Estimates, from a fitted model

Columns: ML-estimated high-frequency dielectric constant; ML-estimated thermal expansion coefficient [10⁻⁶/K]
Cl7NdZn2 = 3.18 22.6
Br4HgSm = 4.07 29.4
Br2Cl6Rb4Se = 2.93 41.4
HgFe2S4 = 8.5 11.9
Ba3Na6P2S11 = 4.03 22.6
CsGeNbO5 = 3.66 8.8
O8Pr4Ti = 4.59 10.1
Hf3O8Tc = 5.00 6.1
Co2Nd4O9 = 4.75 10.5
LiNbO5Si = 3.68 8.8
Bi0.13Y0.87VO4 = 4.12 4.8
Ca7Co6O16 = 4.95 12.5
I4/mmm Ca2CeN6P2 = 4.74 7.8
Eu12Mg2O22Sr2 = 4.44 10.1
FeNiMo2.55W0.45O8 = 6.0 8.2
GeNiSe3 = 9.7 12.9
CeFe4Si12 = 24.3 9.8
AlN0.96P0.04 = 4.35 3.9
Nb0.97Mn0.03F5 = 2.25 25.3
AuCl6Tl = 4.14 31.0
K0.7Rb0.3I = 2.66 40.8
Cd2N6 = 3.76 20.6
I6Se = 8.1 42.7
CeHo6S11 = 6.6 10.8
MnBi0.12Sb1.88Te4 = 30.2 16.0
InO3Sc = 3.97 7.6
R3 P2Se6Si = 6.9 20.3
SnZnSe3.12Cu2S0.88 = 8.6 9.8
Ge3O9Pr2 = 3.41 6.9
Sc0.28Al0.002In0.038Ga0.68N = 5.4 5.1
R-3m Ga0.83As3.17 = 14.5 11.8
Mg1.98In0.02Sn = 16.6 16.9